Estimated by a model fitted to DFT

compound; functional; remark; result
Fm-3m Co2FeAl(110) on Pnma LaCrO3(001); estimated r2SCAN+rVV10; this method failed a lab check: work of separation; work of separation (WoS) 1.49 J m⁻²
Fm-3m LaS (100) deposited on P-3m1 BaMg2Sb2 (0001); estimated r2SCAN+rVV10; this method failed a lab check: work of separation; work of separation (WoS) 0.97 J m⁻²
Pm-3n Nb3Au(111) on P63/mmc Er(0001); estimated r2SCAN+rVV10; -; work of separation (WoS) 3.41 J m⁻²
Pm-3m BaSnO3 (100) deposited on Im-3 IrAs3 (100); estimated r2SCAN+rVV10; -; work of separation (WoS) 1.54 J m⁻²
Ni(001) on Ti5Si3(10−10) (Mn5Si3 structure); estimated r2SCAN+rVV10; this method has passed no lab check, and failed one on pairs that react; interfacial cleavage energy 5.2 J m⁻²
P63/mmc Pt2Si3(10-10) on R-3m NaYS2(10-14); estimated r2SCAN+rVV10; this method failed a lab check: work of separation; work of separation (WoS) 0.8 J m⁻²
P6_3/mmc Dy (10-10) deposited on P4/mmm FePt (101); estimated r2SCAN+rVV10; -; work of separation (WoS) 3.34 J m⁻²
Cmcm Nb2B3 (111) deposited on P2_1/m Nb2Se3 (10-1); estimated r2SCAN+rVV10; -; work of separation (WoS) 1.32 J m⁻²
R-3m PdCoO2 (01-12) deposited on I-42d AgInS2 (110); estimated r2SCAN+rVV10; this method failed a lab check: work of separation; work of separation (WoS) 0.8 J m⁻²
Cmcm Zr3AlN (010) deposited on Pm-3m TaIr3 (110); estimated r2SCAN+rVV10; -; work of separation (WoS) 5.5 J m⁻²
P2_1/c Pt5Se4 (001) deposited on I-42d CdSiAs2 (110); estimated r2SCAN+rVV10; this method failed a lab check: work of separation; work of separation (WoS) 0.87 J m⁻²
P6/mmm LaGa2 (0001) deposited on P4/mmm NbIr (100); estimated r2SCAN+rVV10; -; work of separation (WoS) 3.77 J m⁻²
Pnma Ni2Ge(100) on P4/mmm FePt(100); estimated r2SCAN+rVV10; -; work of separation (WoS) 4.05 J m⁻²
Pm-3m Sr3BiN (110) deposited on P2_1/c As2Se3 (010); estimated r2SCAN+rVV10; -; work of separation (WoS) 0.91 J m⁻²
P4/mmm NbIr (100) deposited on P6_3/mmc ScTe (10-10); estimated r2SCAN+rVV10; -; work of separation (WoS) 2.04 J m⁻²
P-3m1 TiTe2 (0001) deposited on P4/mbm Ta3B2 (100); estimated r2SCAN+rVV10; -; work of separation (WoS) 1.68 J m⁻²
P4_2/mnm RuO2 (100) deposited on Cmcm Nb2B3 (111); estimated r2SCAN+rVV10; -; work of separation (WoS) 3.38 J m⁻²
I4mm Pb2ZrTiO6 (100) [perovskite (110)] deposited on Pnma CaZrO3 (100); estimated r2SCAN+rVV10; -; work of separation (WoS) 2.92 J m⁻²
Fm-3m LaMg3(110) on C2/c SrAl4O7(001); estimated r2SCAN+rVV10; this method failed a lab check: work of separation; work of separation (WoS) 1.62 J m⁻²
Pnma CoB (001) deposited on P6_3/mmc Tc (10-10); estimated r2SCAN+rVV10; -; work of separation (WoS) 5.05 J m⁻²
Fm-3m ZrB12 (111) deposited on Fm-3m La (100); estimated r2SCAN+rVV10; -; work of separation (WoS) 4.09 J m⁻²
Pm-3m ThTe (110) deposited on P-3m1 TiTe2 (0001); estimated r2SCAN+rVV10; -; work of separation (WoS) 1.07 J m⁻²
I4/mmm SrGa4(101) on P63/mmc WSe2(0001); estimated r2SCAN+rVV10; this method failed a lab check: work of separation; work of separation (WoS) 0.72 J m⁻²
P6_222 NbSi2 (10-10) deposited on Im-3m Nb (110); estimated r2SCAN+rVV10; -; work of separation (WoS) 4.97 J m⁻²
Na (110) coating on Re-terminated ReB2 (0001) (rhenium diboride type); estimated r2SCAN+rVV10; this method has passed no lab check, and failed one on pairs that react; interfacial cleavage energy 1.47 J m⁻²
R-3m Al4C3 (0001) deposited on P-3m1 La2O3 (01-11); estimated r2SCAN+rVV10; -; work of separation (WoS) 0.88 J m⁻²
Pm-3n Mo3Ge (100) deposited on Immm V3B4 (001); estimated r2SCAN+rVV10; -; work of separation (WoS) 5.18 J m⁻²
I4/mcm Ta2Ni (110) deposited on Im-3m Cr (110); estimated r2SCAN+rVV10; -; work of separation (WoS) 4.3 J m⁻²
I4/mcm Hf2Ge(101) on I4/mcm Ni2B(101); estimated r2SCAN+rVV10; -; work of separation (WoS) 4.07 J m⁻²
Cmcm NbB (010) deposited on I4/m Nb5Se4 (110); estimated r2SCAN+rVV10; -; work of separation (WoS) 2.83 J m⁻²
Fd-3m MgCu2 (100) deposited on Fmmm Cs2P3 (001); estimated r2SCAN+rVV10; this method failed a lab check: work of separation; work of separation (WoS) 0.36 J m⁻²
Fddd TiSi2(001) on Pbcn FeAl3Si2(110); estimated r2SCAN+rVV10; -; work of separation (WoS) 2.84 J m⁻²